# Values estimated by a neural network

ML-RPBE run on TiNi15Fe14H16 (P1), (001) surface finished: E_ads(H) from RPBE = -0.13 eV
ML-r²SCAN run on orthorhombic Mg6Sn2SbPd6 (#35), neutral magnesium vacancy, Mg-rich chemical potentials finished: E_form = 1.36 eV
ML-r²SCAN run on tetragonal GaIr2LaAs (#129) finished: bulk modulus K = 159 GPa
ML-r²SCAN run on cubic Ca (#213), Si at infinite dilution finished: solution energy relative to the elemental solute = -0.61 eV
ML-DD-RSH-CAM with r2SCAN's spin-orbit coupling run on rhombohedral Zn7BeCs28P14 (#148) finished: predicted energy gap = 1.74 eV
ML-r2SCAN+rVV10 run on glassy Sc/Y-doped HfO2 (13 cation % Sc and 6 cation % Y) (remark: a learned potential made the glass) finished: formation energy = -3.76 eV atom⁻¹
ML-r²SCAN run on orthorhombic ordered NaSr0.25Ca0.75I2Br0.25Cl0.75 (#17) finished: predicted energy gap = 4.53 eV
ML-r2SCAN+rVV10 with HSE06 band edges run on rhombohedral GaBO3(10-14) contacted by orthorhombic Ag3Sn(001) (remark: this method failed a lab check) finished: n-type Schottky barrier = 1.81 eV